ML-HSE06 predicts that Ba3Ga2SnO8 (P-3m1) has a high-frequency dielectric constant of 3.56.
ML-HSE06, on the structure from r2SCAN+rVV10 gives Cd2SiSnAu4S8 (Pnma) an electronic contribution to the relative permittivity at the HSE06 level of 5.84.
ML-HSE06 gives rhombohedral K3FeV2O8 (#146) a high-frequency dielectric constant of 3.33.
ML-HSE06 gives triclinic Li3Mn(IO3)6 (#2) a high-frequency dielectric constant of 3.59.